junction between Al0.5625Ga0.4375As0.4375Sb0.5625 and HgZnS (Hg content 50%), (001) orientation, at the in-plane lattice constant of GaAs
functional: ML-HSE06+SOC
remark: this method failed a lab check
VBM of Al0.5625Ga0.4375As0.4375Sb0.5625 relative to Hg0.5Zn0.5S: 1.45 eV

tetragonal CaSr9Ba2 (201) (P4/mmm, #123)
functional: ML-r²SCAN
workfunction: 2.56 eV

tetragonal OsCs2I5Cl (I4mm, #107)
functional: ML-r2SCAN+rVV10
CBM effective mass: 5.7 m_e

RhTa14C7S14 (P-3), (02-21) surface
functional: ML-r²SCAN
surface energy per unit area: 0.90 J m-2